glassy Al0.33Sc0.29Si0.22Y0.16O1.61 was studied in ML-r2SCAN meta-GGA (remark: a learned potential made the glass), where its formation energy equals -3.36 eV/atom.